Machine-learning estimates, not calculations

Compound  Method  Remark  Work of separation [J/m²]
Fm-3m BaS(100) on Pnma YF3(010)  ML-predicted r2SCAN+rVV10  -  0.4
LiBr(110)/RbF(100) junction  ML-predicted r2SCAN+rVV10  -  0.3
Pmc21 InGaN2(010) [wurtzite (10-10)] on P42/mnm TiO2(100)  ML-predicted r2SCAN+rVV10  -  1.4
Ni(001) on Sr-ended SrVO3(001) (cubic perovskite structure)  ML-predicted r2SCAN+rVV10  this method has passed no lab check, and failed one on pairs that react  1.4